formula	symmetry	system	method	ionization energy [eV]
(010)-oriented K₂Mn(SO₄)₂·2H₂O surface	P1̄	from the bulk band edges	ML-DFT-HSE06	6.65